Machine-learning estimates, not calculations

MoSi2-type OsAl2(101)/cubic MgSe2(110) interface / ML-r²SCAN+rVV10 / interfacial work of separation 2.37 J m-2
tetragonal V8N(110)/fcc Cu(111) interface / ML-r²SCAN+rVV10 / interfacial work of separation 3.5 J m-2
hexagonal MgB2(0001)/hexagonal Hf5Al3N(0001) interface / ML-r²SCAN+rVV10 / interfacial work of separation 5.83 J m-2
rutile RuO2(110)/cubic SrTiO3(100) interface / ML-r²SCAN+rVV10 (remark: this method failed a lab check: work of separation) / interfacial work of separation 1.58 J m-2
I4/mcm AgAuF4(100) on Fm-3m AgCl(100) / ML-r²SCAN+rVV10 / interfacial work of separation 0.58 J m-2
orthorhombic Pd2B(101)/AlB2-type ThNi2(10-11) interface / ML-r²SCAN+rVV10 / interfacial work of separation 3.3 J m-2
hexagonal Ru(0001)/tetragonal BiOI(001) interface / ML-r²SCAN+rVV10 (remark: this method failed a lab check: work of separation) / interfacial work of separation 0.76 J m-2
Sr(001) deposited on anti-CdI2-structured Ta2C(01−11) / ML-r²SCAN+rVV10 (remark: this method has passed no lab check, and failed one on pairs that react) / interfacial work of separation 1.64 J m-2
tetragonal Pt3Ge(101)/β-Mn-type Mo3Al2C(100) interface / ML-r²SCAN+rVV10 / interfacial work of separation 4.11 J m-2
cubic CaO(100)/monoclinic InTaO4(010) interface / ML-r²SCAN+rVV10 / interfacial work of separation 0.92 J m-2
B2 HoRh(100)/hexagonal Ti5Si3(10-10) interface / ML-r²SCAN+rVV10 / interfacial work of separation 4.45 J m-2
tetragonal Zr2Si(001)/monoclinic TaS3(10-2) interface / ML-r²SCAN+rVV10 / interfacial work of separation 3.07 J m-2